Estimates, from a fitted model

# ML-estimated band gap [eV]
Sn0.9Ag0.1S2 (#164), 1.79
TlAlS2, 2.74
Al0.0402Ir0.6298S2, 1.62
Si0.0832C0.0008Ge0.891Sn0.025, 0.66
MgTe3O7, 3.67
KLu7Se11, 1.92
La4FeCr2S10, 0.79
KGeSb (#186), 0.65